Rough figures, taken from calculations and perturbed at random

formula & space group & case & functional & remark & result \\
\hline
4H-SiC & - & B substituting for Si directly beside interstitial C & approximate HSE06 & - & binding energy (positive if they attract) (B_Si(-1) + C_i(+2) → B_Si–C_i(+1)) 4.09 eV \\
HfZrO4 & Pc & complex of Al on the Zr site and an Y atom occupying a Hf site, an ordered alloy & approximate HSE06 & - & binding energy with pair and constituents neutral 1.52 eV \\
wurtzite AlN & - & Ca on Al's site next to Si on Al's site & approximate HSE06 & - & binding energy of the pair in charge state +1 0.62 eV \\
wurtzite GaN & P63mc & Sc on Ga's site next to Sn on Ga's site & approximate HSE06 & - & charge-conserving binding energy for Sc_Ga(0) + Sn_Ga(+1) → Sc_Ga–Sn_Ga(+1) 0.25 eV \\
m-HfO2 & - & vacant O site and H at an interstitial site on neighbouring sites & approximate HSE06 & the atom fills the vacancy & charge-neutral pair binding energy 3.01 eV \\
alpha-Al2O3 & R-3c & N_O substitution beside a Hf_Al substitution & approximate HSE06 & - & stabilization energy of the pair in Hf_Al(-1) + N_O(-1) → Hf_Al–N_O(-2) -0.26 eV \\
diamond-cubic Ge & Fd-3m & vacancy of Ge next to interstitial Li & approximate HSE06 & the atom fills the vacancy & Fermi-level-dependent binding energy at mid-gap 1.2 eV \\
rhombohedral LaAlO3 & - & Sr_La substitutional defect next to substitutional Hf on the Al site & approximate HSE06 & - & binding energy with pair and constituents neutral 5.16 eV \\
beta-Ga2O3 & C2/m & nearest-neighbour pair of Ca on the Ga sublattice and the N_O substitutional defect & approximate HSE06 & - & charge-conserving binding energy for Ca_Ga(-1) + N_O(+4) → Ca_Ga–N_O(+3) 1.34 eV \\
silicon & - & O atom at an interstitial site beside substitutional In on the Si sublattice & approximate HSE06 & - & E_B (neutral) 0.5 eV \\
monoclinic ZrO2 & - & Sc atom occupying a Zr site paired with Ti replacing a Zr atom & approximate HSE06 & the host may rearrange around Sc_Zr–Ti_Zr(+2); the host may rearrange around Sc_Zr(+1) & fixed-charge binding energy (q = +2) -0.13 eV \\
orthorhombic Si2N2O & - & C_N substitution paired with an extra, interstitial H atom & approximate HSE06 & C_N–H_i(-2) is lower with its parts further apart & binding energy with the Fermi level at the conduction band's bottom -0.56 eV \\
zinc-blende AlAs & - & Be at an Al site paired with a H interstitial & approximate HSE06 & - & pair binding energy (Be_Al(-1) + H_i(+1) → Be_Al–H_i(0)) 0.87 eV \\
zinc-blende InP & F-43m & Mg_In-V_P complex & approximate HSE06 & - & binding energy (positive if they attract) (Mg_In(-1) + v_P(+3) → Mg_In–v_P(+2)) 1.43 eV \\
In0.5Ga0.5As, with In and Ga in alternate (001) planes (the real alloy is mostly random) & - & substitutional S on the As site with S occupying one As site as its nearest neighbour & approximate HSE06 & - & reaction energy gain for S_As(+1) + S_As(+1) → S_As–S_As(+2) -0.27 eV \\
zinc-blende GaAs & - & nearest-neighbour pair of substitutional Be on the Ga site and substitutional Te on the As site & approximate HSE06 & - & binding energy (Fermi level at the conduction band's bottom) 0.56 eV \\